formula & space group & system & theory & remark & result \\
\hline
PbTi$_x$Ge$_{1-x}$O$_3$ (x = 0.25)/CaSnO$_3$ heterojunction (substrate: Sr$_{0.5}$Pb$_{0.5}$TiO$_3$(001)) & - & - & an ML model of a dielectric-dependent hybrid + SOC & this method failed a lab check & conduction band offset ΔE$_c$ (positive if lower in PbTi$_{0.25}$Ge$_{0.75}$O$_3$) 0.8 eV \\
Al$_2$O$_3$–B$_2$O$_3$–BaO–SiO$_2$ glass (34.1 mol% Al$_2$O$_3$, 24.6 mol% B$_2$O$_3$, 31.7 mol% BaO, 9.5 mol% SiO$_2$) & - & - & ML-r²SCAN+rVV10 & a learned potential made the glass & gravimetric density 3.3 g/cm3 \\
Cs1 Fe4 S8 & P1 & (100)-oriented surface & ML-r²SCAN+D4 & - & E$_{surf}$ 0.3 J/m^2 \\
Ni$_3$Sn$_4$ (001) grown on NaI (100) & - & - & ML-r²SCAN+rVV10 & this method failed a lab check & interfacial work of separation 0.4 J/m^2 \\